Approximate values from a learned model for materials that may not exist (not calculations).

Task: estimate the ML-r2SCAN shifted to the HSE06 gap result for TmNbO₄ [P2/c].
Answer: long-wavelength refractive index 2.1

Task: estimate the ML-DFT-r2SCAN result for La₂Ni₂Pd [Immm].
Answer: DOS at E_F with SOC 0.8 per eV per atom